Calculated results with some random noise added

{"compound": "rhombohedral YOF", "space_group": "R-3m, #166", "system": "hafnium diffusing interstitially, q=+2, unpaired electrons: 2", "method": "approximate HSE", "remark": "If the spin changes on the way, to 0 unpaired electrons, the barrier in r2SCAN could be as low as 3.91 eV", "migration barrier (within the (0 0 1) plane) [eV]": 3.91}
{"compound": "SiGe", "space_group": "F-43m", "system": "Hf migration by the interstitial mechanism, ordered zinc-blende, charge 0, unpaired electrons: 2", "method": "approximate r²SCAN", "remark": "If the spin changes on the way, to 0 unpaired electrons, the barrier in HSE06 could be as low as 1.75 eV", "migration barrier (in all three dimensions) [eV]": 1.78}
{"compound": "Si", "system": "tin diffusing interstitially, q=0", "method": "approximate HSE", "remark": "In r2SCAN a form with the displaced host atom further from the guest, or the host further rearranged, lies up to 0.1 eV below the lowest compact form", "migration barrier (in all three dimensions) [eV]": 0.82}
{"compound": "Ge", "system": "substitutional phosphorus complexed with substitutional silicon (PGe–SiGe)", "method": "approximate HSE", "binding energy (positive if they attract) (P_Ge(+1) + Si_Ge(0) → P_Ge–Si_Ge(+1)) [eV]": -0.11}
{"compound": "β-Ga2O3", "space_group": "C2/m", "system": "Be on Ga's site next to Cl on O's site", "method": "approximate HSE", "binding energy (positive if they attract) (Be_Ga(0) + Cl_O(+1) → Be_Ga–Cl_O(+1)) [eV]": 0.84}
{"compound": "monoclinic InGaZnO4", "space_group": "P2/m, #10", "system": "gallium-site aluminum complexed with the fluorine interstitial (Al_Ga–F_i), ordered alloy structure", "method": "approximate HSE", "remark": "Al_Ga–F_i can rearrange into a lower defect", "transition level above valence band (0/-1) [eV]": 0.79}
{"compound": "AlAs", "system": "lanthanum diffusing interstitially, q=+3", "method": "approximate r²SCAN", "remark": "In r2SCAN a form with the displaced host atom further from the guest, or the host further rearranged, lies up to 0.2 eV below the lowest compact form", "migration barrier (in all three dimensions) [eV]": 0.93}
{"compound": "cubic Y2O3", "space_group": "Ia-3", "system": "F on O's site next to Si on Y's site", "method": "approximate HSE", "binding energy (positive if they attract) (between neutral defects) [eV]": 1.63}
{"compound": "monoclinic HfO2", "space_group": "P21/c", "system": "Ti on Hf's site next to interstitial N", "method": "approximate HSE", "remark": "Ti_Hf–N_i(-3) can rearrange into a lower defect; a lower state of Ti_Hf–N_i(-4) may be missing; Ti_Hf–N_i can rearrange into a lower defect", "transition level above valence band (-3/-4) [eV]": 4.83}
{"compound": "alpha-quartz GeO2", "system": "germanium-site aluminum complexed with germanium-site silicon (AlGe–SiGe)", "method": "approximate HSE", "transition level above valence band (0/-1) [eV]": 1.92}
{"compound": "molybdenite (MoS2)", "space_group": "P63/mmc, #194", "system": "sulfur-site carbon complexed with the hydrogen interstitial (C_S–H_i)", "method": "approximate HSE", "binding energy (positive if they attract) (Fermi level at mid-gap) [eV]": 3.88}
{"compound": "Al2O3", "space_group": "C2/m", "system": "In migration by the vacancy mechanism, θ-phase, on Al's site, paired with a vacancy of Al, charge -3", "method": "approximate HSE", "migration barrier (along [0 1 0]) [eV]": 2.68}
{"compound": "GaAs", "system": "arsenic-site selenium complexed with a gallium vacancy (SeAs–VGa)", "method": "approximate HSE", "remark": "v_Ga can rearrange into a lower defect", "binding energy (positive if they attract) (Se_As(+1) + v_Ga(-3) → Se_As–v_Ga(-2)) [eV]": 1.7}
{"compound": "hafnon (HfSiO4)", "system": "hafnium-site lanthanum complexed with an oxygen vacancy (LaHf–VO)", "method": "approximate HSE", "binding energy (positive if they attract) (La_Hf(0) + v_O(+2) → La_Hf–v_O(+2)) [eV]": 1.32}
{"compound": "AlN", "system": "aluminum-site magnesium complexed with a nitrogen vacancy (MgAl–VN)", "method": "approximate HSE", "transition level above valence band (+1/0) [eV]": 1.18}
{"compound": "ZnO", "system": "oxygen-site fluorine complexed with oxygen-site nitrogen (FO–NO)", "method": "approximate HSE", "binding energy (positive if they attract) (Fermi level at mid-gap) [eV]": 0.25}
{"compound": "3C-SiC", "space_group": "F-43m", "system": "B on C's site next to B on C's site", "method": "approximate HSE", "binding energy (positive if they attract) (Fermi level at mid-gap) [eV]": 0.37}
{"compound": "wurtzite BeO", "space_group": "P63mc, #186", "system": "vacancy-assisted diffusion of substitutional gallium on beryllium sites, q=-1", "method": "approximate r²SCAN", "migration barrier (within the (0 0 1) plane) [eV]": 2.44}
{"compound": "In2O3", "space_group": "Ia-3", "system": "As migration by the interstitial mechanism, bixbyite, charge +5", "method": "approximate HSE", "remark": "r2SCAN's barrier changed by -0.31 eV from the smaller supercell to the larger, so it may not be converged in the cell's size; In r2SCAN a form with the displaced host atom further from the guest, or the host further rearranged, lies up to 0.2 eV below the lowest compact form", "migration barrier (in all three dimensions) [eV]": 1.31}
{"compound": "diamond (C)", "system": "substitutional sulfur complexed with substitutional tin (SC–SnC)", "method": "approximate HSE", "binding energy (positive if they attract) (S_C(+1) + Sn_C(0) → S_C–Sn_C(+1)) [eV]": -0.83}
{"compound": "cubic BAs", "space_group": "F-43m, #216", "system": "arsenic on the boron site complexed with arsenic-site carbon (AsB–CAs)", "method": "approximate HSE", "remark": "As_B–C_As(0) can rearrange into a lower defect; As_B–C_As can rearrange into a lower defect", "transition level above valence band (0/-1) [eV]": 1.32}
{"compound": "GaN", "system": "gallium-site cadmium complexed with a gallium vacancy (CdGa–VGa)", "method": "approximate HSE", "remark": "Cd_Ga–v_Ga(-4) may not be converged; Cd_Ga–v_Ga can rearrange into a lower defect", "binding energy (positive if they attract) (Cd_Ga(-1) + v_Ga(-3) → Cd_Ga–v_Ga(-4)) [eV]": -1.52}
{"compound": "baddeleyite (ZrO2)", "system": "zirconium-site lanthanum complexed with zirconium-site niobium (LaZr–NbZr)", "method": "approximate HSE", "binding energy (positive if they attract) (Fermi level at mid-gap) [eV]": 0.62}
{"compound": "sinoite (Si2N2O)", "system": "nitrogen on the oxygen site complexed with nitrogen on the oxygen site (NO–NO)", "method": "approximate HSE", "binding energy (positive if they attract) (N_O(0) + N_O(0) → N_O–N_O(0)) [eV]": 0.75}
{"compound": "monoclinic ordered Hf0.5Zr0.5O2", "space_group": "Pc, #7", "system": "oxygen-site carbon (CO), ordered alloy structure", "method": "approximate HSE", "transition level above valence band (+2/-2) [eV]": 3.25}
{"compound": "GaP", "system": "vacancy-assisted diffusion of substitutional indium on gallium sites, q=-3", "method": "approximate r²SCAN", "remark": "The r2SCAN search in 216 sites also met a path whose top is at only about 2.1 eV", "migration barrier (in all three dimensions) [eV]": 2.1}
{"compound": "hexagonal BN", "system": "boron-site carbon complexed with boron-site carbon (CB–CB)", "method": "approximate HSE", "transition level above valence band (0/-1) [eV]": 5.63}
{"compound": "rutile SnO2", "space_group": "P42/mnm", "system": "Nb on Sn's site next to a vacancy of O", "method": "approximate HSE", "binding energy (positive if they attract) (Fermi level at mid-gap) [eV]": -0.64}
{"compound": "hcp Co", "space_group": "P63/mmc, #194", "system": "vacancy-assisted diffusion of substitutional ruthenium on cobalt sites", "method": "approximate r²SCAN", "migration barrier (in all three dimensions) [eV]": 0.92}
{"compound": "cubic ZnS", "system": "sulfur–zinc divacancy (VS–VZn)", "method": "approximate HSE", "binding energy (positive if they attract) (v_S(+2) + v_Zn(-2) → v_S–v_Zn(0)) [eV]": 2.52}
{"compound": "zircon-type ZrSiO4", "system": "oxygen-site nitrogen complexed with oxygen-site nitrogen (NO–NO)", "method": "approximate HSE", "remark": "the host may rearrange around N_O–N_O(+3)", "transition level above valence band (+3/+1) [eV]": 1.54}
{"compound": "α-quartz SiO2", "space_group": "P3221, #154", "system": "sulfur diffusing interstitially, q=0", "method": "approximate r²SCAN", "migration barrier (along [0 0 1]) [eV]": 0.98}